According to ML-r2SCAN meta-GGA, SrSnSi3O9 (space group P-6c2) has a max. longitudinal piezo coefficient d of 1.1 pC/N. According to ML-r²SCAN+U and HSE06, Fr4PuO5 (space group I4) has an electronic polarizability of 26.5 Å³ per formula unit. At the ML-r2SCAN meta-GGA level, Ti2TaSe4 (space group C2/m) shows a cohesive energy Ec of 5.05 eV atom⁻¹. At the ML-r2SCAN meta-GGA level, Sc4Ni2RuV (space group R-3m) shows a magnetization of 0.021 T.